Predictions of a model fitted to DFT for known or invented materials.

Task: estimate the ML-r2SCAN+rVV10 result for Rb2Sr2PaSe6 (#12).
Answer: electron density-of-states effective mass 13 m0

Task: estimate the ML-HSE06 hybrid DFT result for Cs2Ti(PO4)2 (#147).
Answer: predicted band gap including spin-orbit coupling 4.7 eV

Q: What does ML-r2SCAN+U give for V5Fe4Pt2O20 (#12)?
A: The mdh* is 7 m0.

Q: What does ML-r2SCAN meta-GGA give for Ca2ScCd3Ge4Ir3Rh (#115)?
A: The imaginary dielectric function ε2 (interband only) at 5 eV is 7.6.

Q: What does ML-r2SCAN meta-GGA give for La3Pd2In9 (#72)?
A: The imaginary dielectric function ε2 (interband only) at 0.5 eV is 55.

Q: What does ML-r2SCAN+rVV10 give for Ba7Be7Si7Bi2C (#12)?
A: The cell volume per atom is 24 Å^3/atom.

Task: estimate the ML-r2SCAN meta-GGA result for Mg5FePt3 (P63/mcm).
Answer: lowest bulk plasmon energy 13 eV

Q: What does ML-r2SCAN meta-GGA give for CsMnNb4IO16 (#149)?
A: The predicted minimum vertical band gap in the presence of SOC is 2.0 eV.